Surrogate-model predictions

| formula | symmetry | case | functional | remark | result |
|---|---|---|---|---|---|
| Si2N2O | Cmc21 | Be on interstitial sites with charge 0, orthorhombic | estimated r2SCAN | - | activation energy for migration 0.75 eV |
| monoclinic ZrO2 | - | Cd_Zr-V_Zr pair | surrogate HSE06 | shallow levels aren't counted | transition level above valence band (0/-1) 1.31 eV |
| alpha-quartz SiO2 | - | nearest-neighbor pair of substitutional Nb on the Si sublattice and C on the O site | ML-predicted HSE06 | - | binding energy when E_F lies at the valence band's top -0.69 eV |
| α-SnO | P4/nmm | Ge_Sn-N_O pair | estimated HSE06 | shallow levels aren't counted | (0/-1) level measured from the valence band maximum 0.21 eV |
| diamond | - | O interstitial carrying total charge 0 | ML-estimated HSE06 | - | migration barrier 3.38 eV |
| sphalerite (ZnS) | - | N_S-V_S pair | ML-estimated HSE06 | - | binding energy (positive if they attract) (N_S(-1) + v_S(+2) → N_S–v_S(+1)) 0.98 eV |
| AlAs | F-43m | interstitial He atoms with charge 0, zinc-blende | surrogate HSE06 | - | hopping barrier for long-range diffusion 0.87 eV |
| 2H-MoS2 | P63/mmc | O in place of one S atom beside Mg in place of one Mo atom | estimated HSE06 | shallow levels aren't counted | energy of the -1/-2 transition above the valence band top 0.63 eV |
| polar orthorhombic HfO2 | - | Be replacing a Hf atom next to N substituting for O | ML-HSE06 | - | equilibrium binding energy at the conduction band's bottom -0.46 eV |
| wurtzite GaN | - | complex of the Na_i defect and one O atom in place of a host N atom at nearest-neighbour separation | ML-estimated HSE06 | - | association energy for O_N(+1) + Na_i(+1) → O_N–Na_i(+2) -0.53 eV |
| zinc-blende InP | - | Te substituting for P and one Na atom in an interstitial position side by side | ML-estimated HSE06 | - | defect-pair binding energy for Te_P(+1) + Na_i(+1) → Te_P–Na_i(+2) -0.33 eV |
| In0.5Ga0.5As, with In and Ga in alternate (001) planes (the real alloy is mostly random) | - | Mn substituting for Ga immediately neighbouring substitutional P on the In site | surrogate HSE06 | shallow levels aren't counted | charge transition level (+1/0) below the conduction band minimum 0.1 eV |
| tetragonal SrTiO3 | - | Mo_Sr-Nb_Sr complex | ML-HSE06 | - | reaction energy gain for Mo_Sr(+1) + Nb_Sr(+1) → Mo_Sr–Nb_Sr(+2) 0.22 eV |
| β-SiC | - | bismuth in place of one silicon atom paired with carbon replacing a silicon atom | ML-HSE06 | - | complex binding energy, Bi_Si(+1) + C_Si(0) → Bi_Si–C_Si(+1) 0.2 eV |
| Cu2O | Pn-3m | Pt migration by the interstitial mechanism, cuprite, charge +1 | ML-estimated r2SCAN | - | hopping barrier for long-range diffusion 0.78 eV |
| zinc-blende GaAs | - | W on Ga's site next to interstitial Cu | ML-predicted HSE06 | shallow levels aren't counted | +2/+1 ionization level above the VBM 0.69 eV |
| orthorhombic YF3 | - | Cu atom at an interstitial site, q = +2 | estimated HSE06 | - | long-range migration barrier 1.4 eV |
| In2O3 | Ia-3 | -4 state of Cd_In bound to a nearest-neighbour In vacancy, bixbyite | ML-r2SCAN | - | migration barrier 2.1 eV |
| θ-Al2O3 | - | substitutional Sn on the Al site adjacent to one N atom in place of a host O atom | ML-HSE06 | - | binding energy evaluated at the valence band's top -1.56 eV |
| La2O3 | P-3m1 | interstitial Y diffusion, hexagonal, charge +3 | ML-estimated HSE06 | - | kinetic barrier to long-range diffusion 1.51 eV |
| SiGe, ordered as zinc blende (the real alloy is random) | - | single Ni interstitial and a single B atom replacing Ge side by side | ML-estimated HSE06 | shallow levels aren't counted | transition level for 0/-1 relative to the VBM 0.41 eV |
| tetragonal GeO2 | - | Li atom at an interstitial site beside a Ge vacancy | ML-HSE06 | - | defect-pair binding energy for v_Ge(-4) + Li_i(+1) → v_Ge–Li_i(-3) 3.72 eV |
| rutile SnO2 | P42/mnm | Sr_Sn-Cl_i complex | surrogate HSE06 | shallow levels aren't counted | transition level above valence band (0/-1) 1.27 eV |
| diamond cubic Si | Fd-3m | complex of an extra, interstitial Cl atom and a Na atom at an interstitial site | ML-predicted HSE06 | - | binding energy of the complex formed via Cl_i(0) + Na_i(+1) → Cl_i–Na_i(+1) 0.31 eV |
| GaP | F-43m | mobile interstitial B, q = +3, zinc-blende | surrogate HSE06 | - | migration barrier 1.27 eV |
| hafnon, HfSiO4 | - | diffusing Fe interstitials [+2] | ML-predicted HSE06 | - | rate-limiting migration barrier 0.57 eV |
| Hf0.5Zr0.5O2 in hafnia's polar orthorhombic form, with Hf and Zr in alternate (001) planes | - | Ag_Zr-Sb_Hf pair | estimated HSE06 | shallow levels aren't counted | energy of the 0/-1 transition above the valence band top 1.42 eV |
| wurtzite ZnO | - | mobile interstitial As, q = +5 | estimated r2SCAN | - | migration barrier 2.1 eV |
| α-BeO | - | Cu_i defect with Zn occupying one Be site as its nearest neighbour | ML-predicted HSE06 | shallow levels aren't counted | ε(+1/-1) above the valence band maximum 6.91 eV |
| hexagonal BN | - | N_B-V_N pair | ML-HSE06 | - | equilibrium binding energy at the valence band's top 0.13 eV |
| bixbyite Y2O3 | - | In substituting for Y directly beside Te at a site normally held by O | surrogate HSE06 | - | binding energy of the pair in charge state -2 1.1 eV |
| diamond-cubic Ge | - | Bi_Ge-Pt_Ge complex | ML-estimated HSE06 | - | binding energy (positive if they attract) (Bi_Ge(+1) + Pt_Ge(-2) → Bi_Ge–Pt_Ge(-1)) 0.74 eV |